Learned estimates of DFT results (not first-principles results).

[ML-r²SCAN+U] DyVFe2O7 (I-4): B0 = 159 GPa
[ML-GGA-PBEsol] La9Zn10Cu2SiP3 (P1): B0 = 68 GPa
[ML-r²SCAN] La6C2O2N (C2/m): B0 = 86 GPa
[ML-r²SCAN] Al3Bi6Te2Pd9 (Cmcm): B0 = 77 GPa